Learned estimates of DFT results for materials that may not exist (not calculations):

Within ML-DFT-r2SCAN, SrRuInGe2 (space group I-4) is found to have a real part of the dielectric constant at a wavelength of 633 nm of 3.9. Gd3Ni8Sn4 (space group P2) was studied in ML-DFT-r2SCAN, where its real part of the dielectric constant at a wavelength of 633 nm equals -2.9. Within ML-r2SCAN+rVV10, CaBi7Sb36Au28 (space group I4/mmm) is found to have a real part of the dielectric constant at a wavelength of 633 nm of -14.2. Within ML-DFT-r2SCAN, SmPSc (space group I4/mmm) is found to have a real part of the dielectric constant at a wavelength of 633 nm of 3.0. Within ML-DFT-r2SCAN, Al4Rh7Sn6 (space group Im-3m) is found to have a real part of the dielectric constant at a wavelength of 633 nm of 7.4. Ag8ZnGe2 (space group Immm) was studied in ML-DFT-r2SCAN, where its real part of the dielectric constant at a wavelength of 633 nm equals -14.8. Within ML-DFT-r2SCAN, Mg2Pd3Zn2 (space group C2/m) is found to have a real part of the dielectric constant at a wavelength of 633 nm of -11.3. Within ML-r2SCAN+U, YbCu3V4O12 (space group Im-3) is found to have a real part of the dielectric constant at a wavelength of 633 nm of 5.9. Within ML-DFT-r2SCAN, TaFe4Zn (space group F-43m) is found to have a real part of the dielectric constant at a wavelength of 633 nm of -0.5. La3Ir2Sn4 (space group C2/m) was studied in ML-DFT-r2SCAN, where its real part of the dielectric constant at a wavelength of 633 nm equals 4.6. Within ML-DFT-r2SCAN, Sr2ScRh3B4 (space group P-4m2) is found to have a real part of the dielectric constant at a wavelength of 633 nm of 3.3. Within ML-DFT-r2SCAN, LaZnSi3IrRh5 (space group Imma) is found to have a real part of the dielectric constant at a wavelength of 633 nm of 1.4. Within ML-DFT-r2SCAN, Mn3PtO (space group P-1) is found to have a real part of the dielectric constant at a wavelength of 633 nm of 4.8. Tl3MgSi6 (space group R-3m) was studied in ML-DFT-r2SCAN, where its real part of the dielectric constant at a wavelength of 633 nm equals 9.2. Within ML-DFT-r2SCAN, YCuAuSi2 (space group I-4m2) is found to have a real part of the dielectric constant at a wavelength of 633 nm of 2.6. Y2RhGe2 (space group C2/m) was studied in ML-DFT-r2SCAN, where its real part of the dielectric constant at a wavelength of 633 nm equals 4.5.